Surrogate-model predictions for possibly hypothetical materials

crystal, symmetry, functional, remark, result
junction between InSb0.1875P0.8125 and Al0.5625In0.4375As on GaP(001), -, ML-HSE06 with spin–orbit coupling, this method failed a lab check, valence band step from In0.4375Al0.5625As to InP0.8125Sb0.1875 0.45 eV
NaLiBr2O6, Pnma, ML-r2SCAN+rVV10, -, B_0 34.3 GPa
MgLiP, F-43m, ML-hybrid DFT (HSE06), -, high-frequency relative permittivity 6.28
α-Ga2O3(0001) contacted by Fe, -, ML-r2SCAN with HSE06 band edges, this method failed a lab check, Schottky barrier Φ_n 0.90 eV